Approximate values: calculated results with some random noise added.

In the approximate DFT-HSE06 description of the calcium–vacancy pair moving on the aluminum sublattice in θ-alumina (charge state -4) (remark: r2SCAN's barrier changed by +0.33 eV from the smaller supercell to the larger, so it may not be converged in the cell's size), the top of the highest hop in which the guest moves is about 2.36 eV.
For the copper–vacancy pair moving on the tungsten sublattice in W (tungsten), we find the approximate DFT-r2SCAN top of the highest hop in which the guest moves to be about 0.2 eV.
For a system consisting of the tin–vacancy pair moving on the lanthanum sublattice in hexagonal lanthanum oxide (charge state -2), the approximate DFT-r2SCAN top of the highest hop in which the guest moves is about 1.04 eV.
The value we adopt for the approximate DFT-r2SCAN top of the highest hop in which the guest moves of the silicon–vacancy pair moving on the zinc sublattice in ZnTe (zinc telluride) (charge state 0) is 1.26 eV.
The top of the highest hop in which the guest moves that approximate DFT-HSE06 assigns to the scandium–vacancy pair moving on the indium sublattice in InP (indium phosphide) (charge state -3) is about 0.82 eV.
Result for the gallium–vacancy pair moving on the aluminum sublattice in θ-alumina (charge state -3), approximate DFT-HSE06 level, top of the highest hop in which the guest moves: 2.98 eV.
For a system consisting of the indium–vacancy pair moving on the hafnium sublattice in polar orthorhombic hafnium oxide (charge state -5) (remark: The guest and the vacancy have formal charges of one sign, so they may repel, and be kept together only by the definition; The r2SCAN search in 96 sites also met a path whose top is at only about 2.2 eV), the approximate DFT-HSE06 top of the highest hop in which the guest moves is 2.50 eV.
Our approximate DFT-r2SCAN estimate of the top of the highest hop in which the guest moves for In migration by the vacancy mechanism in AlN (P63mc, wurtzite, on Al's site, paired with a vacancy of Al, charge -3) is 0.97 eV.
Checked the approximate DFT-HSE06 top of the highest hop in which the guest moves for the indium–vacancy pair moving on the yttrium sublattice in bixbyite yttrium oxide (charge state -3) and got about 2.49 eV.
For the indium–vacancy pair moving on the scandium sublattice in bixbyite scandium oxide (charge state -3), the top of the highest hop in which the guest moves expected from approximate DFT-r2SCAN is about 2.08 eV.
The short answer is that the approximate DFT-r2SCAN top of the highest hop in which the guest moves for the sulfur–vacancy pair moving on the carbon sublattice in diamond-cubic carbon (charge state 0) (remark: The program warned of excitonic_instability at the lowest form or on the highest hop, so an electronic state may not be the lowest) is about 8.2 eV.
Based on approximate DFT-r2SCAN, the top of the highest hop in which the guest moves for Cd migration by the vacancy mechanism in CaF2 (Fm-3m, fluorite-type, on Ca's site, paired with a vacancy of Ca, charge -2) is estimated at 1.71 eV.
Applied to the fluorine–vacancy pair moving on the oxygen sublattice in α-quartz germanium dioxide (charge state +1), approximate DFT-r2SCAN gives the top of the highest hop in which the guest moves as about 2.7 eV.
The approximate DFT-r2SCAN prediction for the top of the highest hop in which the guest moves of W migration by the vacancy mechanism in TiO2 (P42/mnm, rutile, on Ti's site, paired with a vacancy of Ti, charge -2) is about 2.35 eV.
With approximate DFT-r2SCAN, the top of the highest hop in which the guest moves for the rhenium–vacancy pair moving on the cobalt sublattice in fluorite-type cobalt disilicide is 1.9 eV.
Q: What is the approximate DFT-HSE06 top of the highest hop in which the guest moves for Fe migration by the vacancy mechanism in InP (F-43m, zinc-blende, on In's site, paired with a vacancy of In, charge -3, unpaired electrons: 5)? A: about 0.94 eV.
